Estimated by a model fitted to DFT

ML-estimated r²SCAN+rVV10 predicts that a film of P-3m1 Sm2O2Se(01-11) on P4/nmm SrTiN2(001) has a work of separation of 0.81 J/m2. ML-estimated r²SCAN+rVV10 gives a film of P42/mnm V8N(100) on Pm-3m TbZn(110) a work of separation of 3.52 J/m2. ML-estimated r²SCAN+rVV10 predicts that a film of F-43m NiMnSb(110) on R-3m Ti8C5(01-15) has a work of separation of 2.59 J/m2. ML-estimated r²SCAN+rVV10 gives a film of I4/mcm Ni2B(110) on Pm-3m HoRh(110) a work of separation of 3.59 J/m2.